Machine-learning estimates, not calculations

tungstenite (S₂W) [P6₃/mmc], Liᵢ–Y_W center / ML-estimated hybrid DFT (HSE06) / association energy (Y_W⁻² + Liᵢ⁺¹ -> (Y_W-Liᵢ)⁻¹, positive means attraction): 1.01 eV
Y3Al5O12 [Ia-3d], vanadium migration by the interstitial mechanism, garnet, charge +5 / estimated hybrid DFT (HSE06) / migration barrier: 1.49 eV
baddeleyite-type HfO₂, Mnᵢ–Sc_Hf center / ML-estimated hybrid DFT (HSE06) (remark: shallow levels aren't counted) / acceptor ionization energy (−1/0): 3.75 eV
ordered zinc-blende Si₀.₅Ge₀.₅ [F4̄3m], interstitial cobalt (Coᵢ) diffusion, 1+ charge state / estimated hybrid DFT (HSE06) / migration barrier: 0.62 eV